According to ML-r2SCAN+rVV10, amorphous HfLaON (31.5 at.% Hf, 6.9 at.% La, 38.2 at.% O and 23.4 at.% N) (remark: a learned potential made the glass) has a formation energy of -2.95 eV/atom. At the ML-r2SCAN+rVV10 level, amorphous Te-Ba-Se (22 at.% Ba and 18 at.% Se, balance Te) (remark: a learned potential made the glass) shows a formation energy of -0.55 eV/atom. According to ML-DFT-r2SCAN, amorphous W-Te-N (19 at.% Te and 15 at.% N, balance W) (remark: a learned potential made the glass) has a formation energy of 0.25 eV/atom. At the ML-r2SCAN+rVV10 level, amorphous AlSiZrON (19.7 at.% Al, 18.1 at.% Si, 3.3 at.% Zr, 32.4 at.% O and 26.5 at.% N) (remark: a learned potential made the glass) shows a formation energy of -2.22 eV/atom. According to ML-r2SCAN+rVV10, amorphous Ni35Ga24In23Ge18 oxide (remark: a learned potential made the glass) has a formation energy of -1.78 eV/atom. According to ML-r2SCAN+rVV10, amorphous Ti48Co23Nb21Ta8 oxide (remark: a learned potential made the glass) has a formation energy of -2.92 eV/atom. According to ML-r2SCAN+rVV10, amorphous Ge12In3Te85 (remark: a learned potential made the glass) has a formation energy of 0.07 eV/atom. At the ML-r2SCAN+rVV10 level, amorphous Hf48Zn39B13 oxide (remark: a learned potential made the glass) shows a formation energy of -2.89 eV/atom. According to ML-r2SCAN+rVV10, amorphous aluminum barium indium lanthanum oxide (Ba/(Al+Ba+In+La) = 0.24, In/(Al+Ba+In+La) = 0.24, La/(Al+Ba+In+La) = 0.1) (remark: a learned potential made the glass) has a formation energy of -2.91 eV/atom. At the ML-r2SCAN+rVV10 level, amorphous B53Si34Al13 oxide (remark: a learned potential made the glass) shows a formation energy of -2.75 eV/atom. At the ML-r2SCAN+rVV10 level, amorphous Ta43Si24Zr23Al10 oxide (remark: a learned potential made the glass) shows a formation energy of -3.15 eV/atom. According to ML-DFT-r2SCAN, amorphous Co-La-Si (18 at.% La and 8 at.% Si, balance Co) (remark: a learned potential made the glass) has a formation energy of -0.01 eV/atom. At the ML-DFT-r2SCAN level, amorphous Fe-P-Ta-Si (21 at.% P, 19 at.% Ta and 17 at.% Si, balance Fe) (remark: a learned potential made the glass) shows a formation energy of -0.22 eV/atom. At the ML-r2SCAN+rVV10 level, amorphous calcium zinc oxide (Ca0.74Zn0.26O) (remark: a learned potential made the glass) shows a formation energy of -2.62 eV/atom. At the ML-r2SCAN+rVV10 level, amorphous Sr61Si23Sn16 oxide (remark: a learned potential made the glass) shows a formation energy of -2.95 eV/atom. At the ML-DFT-r2SCAN level, amorphous Zr-Y-Te-Ti (20 at.% Y, 20 at.% Te and 16 at.% Ti, balance Zr) (remark: a learned potential made the glass) shows a formation energy of -0.36 eV/atom.